Surrogate-model predictions

hexagonal C(0001)/cubic Fe(110) interface by ML-predicted r²SCAN+rVV10 => work of separation (WoS) 0.8 J/m²
Pm-3m CoGa(111) on Fm-3m HfO2(111) by ML-predicted r²SCAN+rVV10 (remark: this method failed a lab check: work of separation) => work of separation (WoS) 1.43 J/m²
cubic HoTl(100)/orthorhombic PtGe(011) interface by ML-predicted r²SCAN+rVV10 => work of separation (WoS) 3.2 J/m²
cubic BAs(110)/rhombohedral Ba2PCl(0001) interface by ML-predicted r²SCAN+rVV10 => work of separation (WoS) 0.6 J/m²
hexagonal TaSi2(10-10)/cubic Mo3Ga(100) interface by ML-predicted r²SCAN+rVV10 => work of separation (WoS) 5.05 J/m²
Fm-3m Yb(100) on C2/m Ga2O3(100) by ML-predicted r²SCAN+rVV10 (remark: this method failed a lab check: work of separation) => work of separation (WoS) 1.36 J/m²
orthorhombic RuSb2(101)/cubic CaO(100) interface by ML-predicted r²SCAN+rVV10 => work of separation (WoS) 0.73 J/m²
cubic SrPd2(111)/cubic SrF2(111) interface by ML-predicted r²SCAN+rVV10 (remark: this method failed a lab check: work of separation) => work of separation (WoS) 0.52 J/m²
cubic La(100)/cubic CoSi2(111) interface by ML-predicted r²SCAN+rVV10 => work of separation (WoS) 3.24 J/m²
cubic LaMg3(110)/orthorhombic Fe3C(010) interface by ML-predicted r²SCAN+rVV10 => work of separation (WoS) 2.35 J/m²
TaN(10-10) (P-6m2)/tetragonal TlInSe2(211) interface by ML-predicted r²SCAN+rVV10 (remark: this method failed a lab check: work of separation) => work of separation (WoS) 0.59 J/m²
cubic YbIn(111)/rhombohedral Bi2Se3(0001) interface by ML-predicted r²SCAN+rVV10 (remark: this method failed a lab check: work of separation) => work of separation (WoS) 0.98 J/m²